Properties predicted by machine learning for real and hypothetical materials:

ML-DFT (r2SCAN) run on GaTi4Zn3 [Pmmm], (102) surface plane finished: surface energy = 1.90 J/m²
ML-DFT (r2SCAN) run on CaGa2GeN4 [Pc], (010) surface plane finished: surface energy = 1.35 J/m²
ML-DFT (r2SCAN) run on CuSn3Ti12 [Pmmm], (102) surface plane finished: surface energy = 1.83 J/m²
ML-r²SCAN+U run on AsClO4Th [C2/m], (001) surface plane finished: surface energy = 0.47 J/m²